amorphous Ta0.9Nb0.1O2.5 gate dielectric on ML tungsten diselenide; ML-r2SCAN with hybrid band edges (remark: a learned potential made the glass; this method failed a lab check); electron barrier: 0.10 eV
amorphous Nb2Ti2O9 gate dielectric on gallium nitride; ML-r2SCAN with hybrid band edges (remark: a learned potential made the glass; this method failed a lab check); electron barrier: 0.71 eV
amorphous Al0.5B0.5O1.29N0.14 on 4H-SiC; ML-r2SCAN with hybrid band edges (remark: a learned potential made the glass; this method failed a lab check); electron barrier: 1.90 eV
amorphous Ti2Er2O7 gate dielectric on gallium nitride; ML-r2SCAN with hybrid band edges (remark: a learned potential made the glass; this method failed a lab check; 4f levels left out); electron barrier: 1.05 eV
amorphous Al0.9Zn0.1O1.45 on Ge; ML-r2SCAN with hybrid band edges (remark: a learned potential made the glass; this method failed a lab check); electron barrier: 2.48 eV
amorphous Y0.9La0.1O1.5 gate dielectric on SiGe3; ML-r2SCAN with hybrid band edges (remark: a learned potential made the glass; this method failed a lab check); electron barrier: 2.21 eV
amorphous B0.9Ga0.1O1.5 gate dielectric on SiGe3; ML-r2SCAN with hybrid band edges (remark: a learned potential made the glass; this method failed a lab check); electron barrier: 3.96 eV
amorphous Ge0.8Ta0.2O2.1 gate dielectric on germanium; ML-r2SCAN with hybrid band edges (remark: a learned potential made the glass; this method failed a lab check); electron barrier: 1.67 eV
amorphous Sc0.6Zr0.4O1.7 on GaN; ML-r2SCAN with hybrid band edges (remark: a learned potential made the glass; this method failed a lab check); electron barrier: 1.56 eV
amorphous Si0.7Sc0.3O1.59N0.18 gate dielectric on ML molybdenum disulfide; ML-r2SCAN with hybrid band edges (remark: a learned potential made the glass; this method failed a lab check); electron barrier: 2.63 eV
amorphous Ba0.6Sc0.4O1.2 gate dielectric on gallium nitride; ML-r2SCAN with hybrid band edges (remark: a learned potential made the glass; this method failed a lab check); electron barrier: 1.41 eV
amorphous Sc0.6Ga0.4S1.5 gate dielectric on gallium nitride; ML-r2SCAN with hybrid band edges (remark: a learned potential made the glass; this method failed a lab check); electron barrier: 1.22 eV